Machine-learning estimates for possibly hypothetical materials (not simulated directly):

Compound	Space group	Case	Theory	Result
Ni34Mg12Pd11	Amm2	(001) surface	ML-RPBE	adsorption energy of H by RPBE -0.32 eV
SrMn7N12(310) surface	Im-3	-	ML-r2SCAN	adsorption energy of O by r2SCAN 0.22 eV
Hf2Cu2Sn(100) surface	P42/mnm	-	ML-RPBE	adsorption energy of N by RPBE -1.99 eV
Co3SnGe2(10-12) surface	P6/mmm	-	ML-RPBE	adsorption energy of O by RPBE 0.15 eV
GeIn3Zr2Te2	P-4m2	(210) surface	ML-RPBE	adsorption energy of S by RPBE -1.39 eV
Co2Ni5Fe4Sb4(001) surface	C2/m	-	ML-RPBE	adsorption energy of C by RPBE 3.10 eV
RuP	Pbca	(010) surface	an ML model of the study of adsorption in HSE06+D4 (starting from r2SCAN's structures)	adsorption energy of CO by HSE06+D4 -1.68 eV
La3Ni6Sn2(411) surface	Im-3m	-	ML-r2SCAN	adsorption energy of O by r2SCAN -2.60 eV
Zr4Co7Si6	I4/mmm	(102) surface	ML-RPBE	adsorption energy of CO by RPBE -2.14 eV
VRh2Ir	C2/m	(001) surface	ML-RPBE	adsorption energy of C by RPBE 1.61 eV
Ca2Bi2Te5	P-3m1	(0001) surface	ML-r2SCAN	adsorption energy of H by r2SCAN 1.43 eV
samarium(111) surface	Fm-3m	-	ML-RPBE	adsorption energy of OH by RPBE -2.13 eV